ML-r2SCAN gives DyMn4Co8 (space group I4/mmm) (remark: 4f levels left out) a predicted band gap of 0.00 eV.
ML-r2SCAN predicts that Hf6Ti3CdB2O22 (space group Pca21) has a bulk modulus of 196 GPa.
ML-r2SCAN gives a (1 1 2)-oriented surface of ZnK2H4 (space group Pnma) (from the bulk band edges) an ionization energy of 5.11 eV.
ML-r2SCAN+rVV10 predicts that a (1 2 3)-oriented surface of Sc2Sr2Te5 (space group Immm) has a surface energy of 0.46 J/m².
ML-r2SCAN predicts that glassy Ge39Sb17Se44 (remark: a learned potential made the glass) has a static dielectric constant of 23.1.
ML-r2SCAN gives a (1 1 1)-oriented surface of YLiF4 (space group P4/nbm) a surface energy of 0.64 J/m².
an ML model of a dielectric-dependent hybrid with spin–orbit coupling predicts that SrZrO3/Sr0.5Ca0.5ZrO3 on KTa0.5Nb0.5O3(001) (remark: this method failed a lab check) has a hole barrier from the first layer into the second of 0.00 eV.
ML-r2SCAN predicts that BeZrP (space group P6_3/mmc) has a shear modulus of 104 GPa.
ML-HSE06 predicts that Sb3As5Se9S3 (space group P-1) has a predicted band gap of 1.79 eV.
ML-r2SCAN+rVV10 predicts that I4_1/a hafnium germanate (001) deposited on F-43m gallium phosphide (100) (remark: this method failed a lab check) has a work of separation of 0.89 J/m².
ML-r2SCAN predicts that glassy (MgO)0.597(SiO2)0.298(Al2O3)0.105 (remark: a learned potential made the glass) has a formation energy of -2.96 eV/atom.
ML-r2SCAN with HSE06 band edges gives La2Sb deposited on O-terminated diamond (111) (remark: this method failed a lab check) an electron barrier of 4.12 eV.